Formula, Symmetry, Theory, Longitudinal sound velocity v_L [km s⁻¹]
V3CdO8, "Iba2, #45", ML-r2SCAN+U, 6.18
AgCu9ZnAl4Sr6, "P-31c, #163", ML-r2SCAN, 3.90
UWTh4, Cmmm, ML-r2SCAN, 3.14
AgAuBa6, "I4/mmm, #139", ML-r2SCAN, 2.20
Bi6CaSr2Te12, "R-3m, #166", ML-r2SCAN+rVV10, 2.92
GaF3, Pm-3m, ML-r2SCAN, 7.30
RhGa3Sc2, "P4/mmm, #123", ML-r2SCAN, 5.20
Rh2CaO6, "P-31m, #162", ML-r2SCAN, 5.82
Ba2TeSe, P3m1, ML-r2SCAN+rVV10, 3.28
SnMgScW, "P4mm, #99", ML-r2SCAN, 4.47
AuBa8As5, "I-4, #82", ML-r2SCAN+rVV10, 3.23
Au2Mg3Sr2O8, "P3_121, #152", ML-r2SCAN, 5.02
HfMn2ZnO6, "R3, #146", ML-r2SCAN+U, 6.05
Ru4ScSb, "F-43m, #216", ML-r2SCAN, 5.49
TaZn2Si2Ni3Pt6, "Immm, #71", ML-r2SCAN, 4.73
Pd7Bi3TlTbLa3, "Pnma, #62", ML-r2SCAN, 3.43